Estimated by a model fitted to DFT

formula  space group  system  functional  remark  result
zinc-blende GaAs  -  nearest-neighbor pair of a Co atom at an interstitial site and Te in place of one As atom  ML-predicted HSE06  shallow levels aren't counted  transition level above valence band (+2/0) 1.28 eV
CaF2  -  Cr interstitial with charge 0, fluorite-type  ML-estimated r2SCAN  -  rate-limiting migration barrier 0.92 eV
wurtzite GaN  -  Sr_Ga bound to a nearest-neighbour Ga vacancy carrying total charge -4  ML-predicted HSE06  -  migration barrier 2.61 eV
ZnTe  F-43m  F on Te's site next to W on Zn's site  ML-predicted HSE06  -  fixed-charge binding energy (q = +3) -0.29 eV
rock-salt MgO  -  nearest-neighbor pair of C replacing an O atom and B in place of one Mg atom  estimated HSE06  -  complex binding energy with E_F at mid-gap 2.4 eV
SiC  F-43m  Si-site Re with an adjacent Si vacancy with charge +2, 3C  ML-predicted r2SCAN  -  migration barrier 4.72 eV
h-BN  -  substitutional Be on the B site and the Li interstitial on neighbouring sites  ML-HSE06  -  binding energy (positive if they attract) (Be_B(-1) + Li_i(+1) → Be_B–Li_i(0)) 1.67 eV
HfZrO4  Pc  complex of W substituting for Hf and Cd substituting for Hf at nearest-neighbour separation, an ordered alloy  ML-predicted HSE06  shallow levels aren't counted  depth of the +1/0 level below the CBM 4.75 eV
zinc-blende SiGe  -  Ni atom at an interstitial site beside a Ge vacancy, an ordered alloy  ML-estimated HSE06  shallow levels aren't counted  thermodynamic charge transition level (0/-1) from the valence band 0.34 eV
hexagonal La2O3  -  single Mg atom replacing La and one Sc atom in place of a host La atom on neighbouring sites  surrogate HSE06  -  binding energy for Mg_La(+1) + Sc_La(0) → Mg_La–Sc_La(+1) 0.46 eV
crystalline InGaZnO4, with Ga and Zn ordered in rows  -  first-neighbour pair formed by Nb on the Ga sublattice and one O atom in an interstitial position  ML-HSE06  -  binding energy in the neutral charge state 2.68 eV
bulk 2H-WS2  -  substitutional Li on the W sublattice next to substitutional Sc on the W sublattice  ML-HSE06  -  binding energy of the pair in charge state -2 0.5 eV
TaC  Fm-3m  Nb migration by the vacancy mechanism, rock-salt, on Ta's site, paired with a vacancy of Ta  ML-r2SCAN  -  migration energy 4.94 eV
HfSiO4  -  +1 state of diffusing Y interstitials, zircon-type  ML-HSE06  -  migration barrier 0.38 eV
WSe2  -  Sb interstitial with charge +1, bulk 2H  ML-r2SCAN  -  migration barrier 1.16 eV
corundum (Al2O3)  -  niobium atom occupying an aluminum site paired with an oxygen vacancy  surrogate HSE06  -  fixed-charge binding energy (q = +4) -1.55 eV
In2O3  Ia-3  P migration by the interstitial mechanism, bixbyite, charge -1  ML-predicted r2SCAN  -  hopping barrier for long-range diffusion 1.69 eV
ZrSiO4  I41/amd  La in interstitial configuration in the +3 charge state, zircon-type  surrogate r2SCAN  -  diffusion barrier 1.27 eV
zinc-blende GaSb  -  complex of Al replacing a Ga atom and Si at a Sb site  ML-HSE06  -  binding energy when E_F lies at the conduction band's bottom 0.01 eV
monoclinic HfO2  P21/c  complex of substitutional Li on the Hf sublattice and a Ti atom occupying a Hf site  surrogate HSE06  shallow levels aren't counted  (-1/-3) level measured from the valence band maximum 1.75 eV
quartz-type GeO2  -  +1 state of interstitial N  estimated r2SCAN  -  migration barrier 1.32 eV
rhombohedral LaAlO3  -  zirconium replacing a lanthanum atom beside zirconium on the aluminum site  ML-predicted HSE06  shallow levels aren't counted  E(+2/+1) − E_VBM 4.54 eV
Si-I  -  F interstitial neighboring the vanadium interstitial  ML-predicted HSE06  -  complex binding energy (> 0 is attractive) for F_{i}• + vanadium_{i}• ⇌ (F_{i}–vanadium_{i})•• 0.42 eV
C  Fd-3m  Be_C-Mn_i complex  ML-estimated HSE06  shallow levels aren't counted  (0/-1) level measured from the valence band maximum 3.23 eV